Surrogate-model predictions

ML-predicted r²SCAN+rVV10 gives Fm-3m Co(111) on Pm-3m Ni3Si(111) a work of separation of 4.86 J m-2.
ML-predicted r²SCAN+rVV10 gives the BaNbO₃(110)/Fe(110) interface a work of separation of 2.05 J m-2.